Surrogate-model predictions

## P4₂/mnm Ti₂N(111) covered by P6₃/mmc Mg(10-11)
ML-estimated r²SCAN+rVV10 results
work of separation (WoS): 2.24 J/m2

## R-3m SmSI(0001) covered by P6₃/mmc La(0001)
ML-estimated r²SCAN+rVV10 results
remark: this method failed a lab check: work of separation
work of separation (WoS): 0.9 J/m2